Machine-learning estimates, not calculations

crystal; method; remark; work of separation [J/m²]
CaZrO3(100)/LaRhO3(001) interface; estimated r2SCAN+rVV10; -; 3.03
Ti2AlN(0001)/NaHoS2(0001) interface; estimated r2SCAN+rVV10; this method failed a lab check: work of separation; 1.46
ZnTe(110)/ZnAl2O4(100) interface; estimated r2SCAN+rVV10; -; 0.97
Im-3m Fe(100) on Fm-3m HfN(100); estimated r2SCAN+rVV10; -; 2.81
LaRh2(100)/RuAs2(010) interface; estimated r2SCAN+rVV10; this method failed a lab check: work of separation; 2.67
NiS(11-20)/rhombohedral LaAlO3(01-12) interface; estimated r2SCAN+rVV10; this method failed a lab check: work of separation; 1.14
Au(111)/Yb(100) interface; estimated r2SCAN+rVV10; -; 2.79
P63/mmc Pm(0001) on P213 FeSi(100); estimated r2SCAN+rVV10; this method failed a lab check: work of separation; 3.51
Fd-3m Ti2C(100) on Im-3m W(100); estimated r2SCAN+rVV10; -; 6.51
P21/m ZrTe3(001) on Fm-3m PtIn2(111); estimated r2SCAN+rVV10; -; 0.65
P63/mmc Nb2GaC(0001) on F-43m GaN(111)A; estimated r2SCAN+rVV10; this method failed a lab check: work of separation; 5.09
Pnma MoGe2(001) on Pnma Pt2Ge3(100); estimated r2SCAN+rVV10; -; 3.67
Fm-3m Ir(111) on Cmc21 K2S3(010); estimated r2SCAN+rVV10; this method failed a lab check: work of separation; 2.07
Im-3m K(100) on Pm-3m ThRh3(100); estimated r2SCAN+rVV10; -; 1.5
Nb3Te4(10-10)/Cu2GeTe3(121) interface; estimated r2SCAN+rVV10; -; 0.96
Pmmn TaNi3(010) on P42/mnm GeO2(100); estimated r2SCAN+rVV10; this method failed a lab check: work of separation; 2.76